Estimated by a model fitted to DFT

At the ML-estimated r2SCAN+rVV10 level, a film of LaMg2(111) [Fd-3m] on PtSe2(0001) [P-3m1] shows an interfacial work of separation of 2.08 J/m^2.
At the ML-estimated r2SCAN+rVV10 level, a film of GdSb(100) [Fm-3m] on OsAs2(101) [Pnnm] (remark: this method failed a lab check: work of separation) shows an interfacial work of separation of 2.02 J/m^2.